| Compound | Symmetry | Theory | Result |
|---|---|---|---|
| ordered CdSiSb1.5P0.5(101) surface | C2 | ML-r2SCAN | valence band maximum below the vacuum level 5.00 eV |
| As3 Ba3 Br1 Cl2 Sr3 | P-1 | ML-r2SCAN | enthalpy of formation -1.96 eV atom⁻¹ |